Estimates from a network trained on simulations for real and hypothetical materials (not calculations).

monolayer Bi2Te3 on Ir(100) | ML-r²SCAN+rVV10 | work per unit area to rigidly separate the interface: 2.9 J/m2
monolayer GaS on Ir(110) | ML-r²SCAN+rVV10 | work per unit area to rigidly separate the interface: 1.4 J/m2
ML BiOI on a ZrTe2 electrode | ML-r²SCAN+rVV10 | work per unit area to rigidly separate the interface: 0.2 J/m2
ML ZrSe2 on a Ti(10-11) electrode | ML-r²SCAN+rVV10 | work per unit area to rigidly separate the interface: 2.8 J/m2
ML GeS on a TaS2 electrode | ML-r²SCAN+rVV10 | work per unit area to rigidly separate the interface: 0.4 J/m2
ML PbI2 on a Bi(0001) electrode | ML-r²SCAN+rVV10 | work per unit area to rigidly separate the interface: 0.2 J/m2
monolayer PdS2 on Zn(10-10) | ML-r²SCAN+rVV10 | work per unit area to rigidly separate the interface: 0.4 J/m2
ML TiS3 on a Pb(110) electrode | ML-r²SCAN+rVV10 | work per unit area to rigidly separate the interface: 0.5 J/m2
ML PdS2 on a RhTe2 electrode | ML-r²SCAN+rVV10 | work per unit area to rigidly separate the interface: 0.3 J/m2
ML antimonene on a Pb(100) electrode | ML-r²SCAN+rVV10 | work per unit area to rigidly separate the interface: 0.4 J/m2
ML α-In2Se3 (tetrahedral In down) on a Zr(0001) electrode | ML-r²SCAN+rVV10 | work per unit area to rigidly separate the interface: 5.8 J/m2
ML WSSe (Se side down) on a TiS2 electrode | ML-r²SCAN+rVV10 | work per unit area to rigidly separate the interface: 0.3 J/m2
ML h-BN on a NbSe2 electrode | ML-r²SCAN+rVV10 | work per unit area to rigidly separate the interface: 0.3 J/m2
ML Bi2Se3 on a NbN(100) electrode | ML-r²SCAN+rVV10 | work per unit area to rigidly separate the interface: 1.6 J/m2
ML MoTe2 on a TiS2 electrode | ML-r²SCAN+rVV10 | work per unit area to rigidly separate the interface: 0.3 J/m2
ML α-In2Se3 (tetrahedral In down) on a NiTe2 electrode | ML-r²SCAN+rVV10 | work per unit area to rigidly separate the interface: 0.3 J/m2
ML WSe2 on a Pt(111) electrode | ML-r²SCAN+rVV10 | work per unit area to rigidly separate the interface: 0.9 J/m2
ML GaTe on a Rh(100) electrode | ML-r²SCAN+rVV10 | work per unit area to rigidly separate the interface: 1.6 J/m2
monolayer HfS2 on Ta(111) | ML-r²SCAN+rVV10 | work per unit area to rigidly separate the interface: 2.4 J/m2
ML MoSe2 on a NbS2 electrode | ML-r²SCAN+rVV10 | work per unit area to rigidly separate the interface: 0.4 J/m2
ML Bi2Te3 on a Ta2Se electrode | ML-r²SCAN+rVV10 | work per unit area to rigidly separate the interface: 0.3 J/m2
ML Bi2Te3 on a Cd(0001) electrode | ML-r²SCAN+rVV10 | work per unit area to rigidly separate the interface: 0.5 J/m2
ML BiOI on an In(001) electrode | ML-r²SCAN+rVV10 | work per unit area to rigidly separate the interface: 0.3 J/m2
monolayer GaTe on NiSi2(110) | ML-r²SCAN+rVV10 | work per unit area to rigidly separate the interface: 0.3 J/m2
ML Bi2Te3 on a Bi(01-12) electrode | ML-r²SCAN+rVV10 | work per unit area to rigidly separate the interface: 0.3 J/m2
ML α-In2Se3 (octahedral In down) on a HfTe2 electrode | ML-r²SCAN+rVV10 | work per unit area to rigidly separate the interface: 0.3 J/m2
monolayer MoSe2 on ZrSiTe | ML-r²SCAN+rVV10 | work per unit area to rigidly separate the interface: 0.3 J/m2
ML GeSe on a graphite electrode | ML-r²SCAN+rVV10 | work per unit area to rigidly separate the interface: 0.4 J/m2
monolayer SnS2 on Zn(10-10) | ML-r²SCAN+rVV10 | work per unit area to rigidly separate the interface: 0.5 J/m2
ML BiOI on a Fe(100) electrode | ML-r²SCAN+rVV10 | work per unit area to rigidly separate the interface: 0.7 J/m2
ML ZrS3 on a graphite electrode | ML-r²SCAN+rVV10 | work per unit area to rigidly separate the interface: 0.3 J/m2
monolayer antimonene on CoSi2(110) | ML-r²SCAN+rVV10 | work per unit area to rigidly separate the interface: 1.4 J/m2